These calculated values have been blurred a little, so none is exact

{"compound": "monoclinic HfO2", "space_group": "P21/c", "system": "complex of the Si_Hf substitutional defect and substitutional W on the Hf site at nearest-neighbour separation", "method": "approximate HSE06", "+2/+1 level relative to the VBM [eV]": 3.12}